Neural-network predictions

Calculations on KAuI$_{4}$O$_{12}$ (space group C2, No. 5) with ML-r²SCAN yield a formation energy of -0.44 eV atom⁻¹. With ML-HSE06, we obtain for Bi$_{7}$Cu$_{3}$I$_{2}$Cl$_{2}$O$_{10}$ (space group P2$_{1}$, No. 4) a high-frequency dielectric constant of 5.57. Calculations on WTl on top of HfO$_{2}$ with ML-r²SCAN (remark: a learned potential made the glass) yield a work of separation with slabs frozen at the interface geometry of 0.48 J m⁻². Calculations on the (103) surface of TiFeN (space group P4/nmm, No. 129) with ML-r²SCAN yield a surface energy per unit area of 1.95 J m⁻². Calculations on SrZnVP$_{2}$O$_{8}$ (space group P$\bar{1}$, No. 2) with ML-r2SCAN+U yield a bulk modulus B$_{0}$ of 85 GPa. Calculations on tetragonal Pb$_{2}$ZrTiO$_{6}$(110) [perovskite (100)] on top of orthorhombic CsPbBr$_{3}$(010) with ML-r2SCAN+rVV10 (remark: this method failed a lab check) yield an ideal work of separation of 0.88 J m⁻². Calculations on AuGa/InAlP$_{2}$(110) with ML-r²SCAN yield an energy per unit interface area of 0.64 J m⁻². Calculations on Tc$_{9}$CrAs$_{19}$Te (space group Pm, No. 6) with ML-r2SCAN+rVV10 yield a ħω_p of 1.23 eV. With ML-r²SCAN, we obtain for Cu8Ag3SnP23 (space group P1) an ε(0) of 15.9. With ML-r2SCAN+rVV10 with HSE06 band edges, we obtain for the cubic IrP$_{3}$(100)/layered LiNbO$_{2}$(0001) heterointerface an E$_{v}$(IrP$_{3}$) - E$_{v}$(LiNbO$_{2}$) of 0.18 eV. With ML-r²SCAN, we obtain for AlGa$_{12}$Y$_{4}$ (space group Im$\bar{3}$m, No. 229) a shear modulus of elasticity of 28.1 GPa. With ML-r²SCAN, we obtain for Co$_{2}$NiSc (space group P4/mmm, No. 123) a predicted energy band gap of 0.00 eV.